A fitted model's guesses for materials that may not exist (not calculations).

When WV on amorphous HfSiO4 is calculated with ML-r2SCAN (remark: a learned potential made the glass), the unrelaxed work of separation is 2.1 J/m². When largely disordered Zr3Ni on amorphous HfO2 with 4.5 O/nm² between them is calculated with ML-r2SCAN (remark: a learned potential made the glass), the unrelaxed work of separation is 3.7 J/m². We ran ML-r2SCAN on the In3Ta/amorphous hafnium oxide interface, interfacial oxygen 2 nm⁻² (remark: a learned potential made the glass) and found that its unrelaxed work of separation is 1.5 J/m². When the SrZr/amorphous zirconia interface is calculated with ML-r2SCAN (remark: a learned potential made the glass), the unrelaxed work of separation is 3.1 J/m². We ran ML-r2SCAN on the crystalline CaTa/amorphous alumina interface, interfacial oxygen 7 nm⁻² (remark: a learned potential made the glass) and found that its unrelaxed work of separation is 2.4 J/m². When the NiV/amorphous zirconia interface is calculated with ML-r2SCAN (remark: a learned potential made the glass), the unrelaxed work of separation is 3.0 J/m². When the crystalline silicon/amorphous alumina interface, interfacial oxygen 2 nm⁻² is calculated with ML-r2SCAN (remark: a learned potential made the glass), the unrelaxed work of separation is 2.3 J/m². When the crystalline PbOs/amorphous hafnium oxide interface is calculated with ML-r2SCAN (remark: a learned potential made the glass), the unrelaxed work of separation is 0.4 J/m².